Estimated by a model fitted to DFT

polar orthorhombic HfO2, Te-on-O substitution in the first coordination shell of substitutional Sr on the Hf site by ML-estimated HSE06 -> binding energy for all-neutral constituents 3.06 eV
4H-SiC (P63mc), P at a site normally held by Si next to Sc on the C sublattice by ML-predicted HSE06 -> fixed-charge binding energy for P_Si(+1) + Sc_C(-1) → P_Si–Sc_C(0) 1.49 eV